Estimated by a model fitted to DFT

CsS (101) covered by scandium dodecaboride (110) by estimated r2SCAN+rVV10 (remark: this method failed a lab check: work of separation) => interfacial work of separation 1.02 J m-2
cerium (001) in contact with lithium carbonate (001) (zabuyelite structure) by estimated r2SCAN+rVV10 (remark: this method failed a lab check: a work of adhesion's change between two substrates) => interfacial work of separation 0.47 J m-2
calcium orthovanadate (100) covered by ruthenium dioxide (110) by estimated r2SCAN+rVV10 (remark: this method failed a lab check: work of separation) => interfacial work of separation 0.79 J m-2
Cmcm VB(010) on Pnnm InS(010) by estimated r2SCAN+rVV10 (remark: this method failed a lab check: work of separation) => interfacial work of separation 3.05 J m-2
Cmcm Hf3AlN(001) on I4/mmm Sr2TiO4(001) by estimated r2SCAN+rVV10 (remark: this method failed a lab check: work of separation) => interfacial work of separation 1.34 J m-2
Pm-3m ScF3(110) on Pnma LaInO3(001) by estimated r2SCAN+rVV10 => interfacial work of separation 1.75 J m-2
potassium chloride (100) covered by lead chloride (001) by estimated r2SCAN+rVV10 => interfacial work of separation 0.27 J m-2
tungsten (110) in contact with strontium oxide (110) (rock salt structure) by estimated r2SCAN+rVV10 (remark: this method failed a lab check: a work of adhesion's change between two substrates) => interfacial work of separation 1.89 J m-2
cobalt monogermanide (001) covered by thallium (0001) by estimated r2SCAN+rVV10 => interfacial work of separation 1.97 J m-2
GST (0001) covered by YGa$_2$ (11$\bar{2}$0) by estimated r2SCAN+rVV10 (remark: this method failed a lab check: work of separation) => interfacial work of separation 0.99 J m-2
potassium iodide (100) covered by dysprosium (10$\bar{1}$0) by estimated r2SCAN+rVV10 (remark: this method failed a lab check: work of separation) => interfacial work of separation 0.35 J m-2
zinc thiogallate (100) covered by NdZn (110) by estimated r2SCAN+rVV10 (remark: this method failed a lab check: work of separation) => interfacial work of separation 1.5 J m-2
tin disulfide (0001) covered by aluminum nitride (0001)B by estimated r2SCAN+rVV10 => interfacial work of separation 1.59 J m-2
tantalum borate (110) covered by holmium arsenide (100) by estimated r2SCAN+rVV10 (remark: this method failed a lab check: work of separation) => interfacial work of separation 0.86 J m-2
Fm-3m TiC(100) on Fd-3m Ti2C(100) by estimated r2SCAN+rVV10 => interfacial work of separation 4.59 J m-2
aluminum arsenide (100) covered by PtIn$_2$ (111) by estimated r2SCAN+rVV10 (remark: this method failed a lab check: work of separation) => interfacial work of separation 1.28 J m-2
CuAu(101) on MoO2(100) (tugarinovite structure) by estimated r2SCAN+rVV10 (remark: this method has passed no lab check, and failed one on pairs that react) => interfacial work of separation 1.28 J m-2
P63/mcm Hf5Si3(10-10) on P6/mmm ThNi2(10-11) by estimated r2SCAN+rVV10 => interfacial work of separation 3.55 J m-2
thallium indium diselenide (100) covered by titanium diboride (10$\bar{1}$2) by estimated r2SCAN+rVV10 (remark: this method failed a lab check: work of separation) => interfacial work of separation 1.86 J m-2
P63/mmc WB2(10-12) on R-3m MoB2(10-14) by estimated r2SCAN+rVV10 => interfacial work of separation 4.65 J m-2
molybdenum monoboride (001) covered by zirconium nitride (100) by estimated r2SCAN+rVV10 => interfacial work of separation 3.73 J m-2
titanium (0001) in contact with N-terminated ditantalum nitride (0001) (ε-Fe2N structure) by estimated r2SCAN+rVV10 (remark: this method has passed no lab check, and failed one on pairs that react) => interfacial work of separation 5.63 J m-2
TiIr$_3$ (100) covered by niobium (110) by estimated r2SCAN+rVV10 => interfacial work of separation 6.38 J m-2
Pm-3m VIr3(100) on Pm-3m NiAl(110) by estimated r2SCAN+rVV10 => interfacial work of separation 4.67 J m-2
Pmn21 Ag3AsS4(010) on P41212 TeO2(110) by estimated r2SCAN+rVV10 => interfacial work of separation 0.38 J m-2
rhenium (0001) in contact with lead tungstate (001) (scheelite structure) by estimated r2SCAN+rVV10 (remark: this method failed a lab check: a work of adhesion's change between two substrates) => interfacial work of separation 1.03 J m-2
ytterbium (100) covered by tantalum diantimonide (10$\bar{1}$) by estimated r2SCAN+rVV10 => interfacial work of separation 2.08 J m-2
P21/c MoO2(010) on Fm-3m SrCl2(110) by estimated r2SCAN+rVV10 (remark: this method failed a lab check: work of separation) => interfacial work of separation 0.59 J m-2
CuAu$_3$ (111) covered by tetragonal yttrium disilicide (103) by estimated r2SCAN+rVV10 => interfacial work of separation 2.11 J m-2
Nb$_4$AlC$_3$ (0001) covered by Cu$_3$Au (111) by estimated r2SCAN+rVV10 => interfacial work of separation 3.89 J m-2
sodium (110) in contact with Zr-terminated zirconium diboride (0001) (aluminium diboride structure) by estimated r2SCAN+rVV10 (remark: this method has passed no lab check, and failed one on pairs that react) => interfacial work of separation 1.3 J m-2
thallium bismuth telluride (10$\bar{1}$4) covered by barium selenide (100) by estimated r2SCAN+rVV10 => interfacial work of separation 0.68 J m-2